Surrogate-model predictions

Formula & Functional & Remark & Ideal work of separation [J/m2] \\
\hline
trigonal Hf₂N₂S (01-11) covered by monoclinic tantalum diantimonide (001) & ML-r²SCAN+rVV10 & this method failed a lab check: work of separation & 1.8 \\
hexagonal Ti₂GaC (0001) covered by bcc chromium (100) & ML-r²SCAN+rVV10 & - & 3.2 \\
Fm-3m CaF2(110) on Pmmm KAuO2(001) & ML-r²SCAN+rVV10 & - & 0.3 \\
cubic copper tantalum selenide (110) covered by orthorhombic lanthanum scandate (001) & ML-r²SCAN+rVV10 & - & 0.9 \\
cubic barium stannate (110) covered by hexagonal BaAg₅ (0001) & ML-r²SCAN+rVV10 & this method failed a lab check: work of separation & 1.5 \\
rhombohedral sodium azide (11-20) covered by rhombohedral diyttrium carbide (0001) & ML-r²SCAN+rVV10 & this method failed a lab check: work of separation & 0.7 \\
rhombohedral thallium bismuth telluride (0001) covered by hexagonal Ta₂AlC (0001) & ML-r²SCAN+rVV10 & this method failed a lab check: work of separation & 1.2 \\
rutile-type ruthenium dioxide (110) covered by CuAu-I-type platinum manganese (001) & ML-r²SCAN+rVV10 & - & 3.7 \\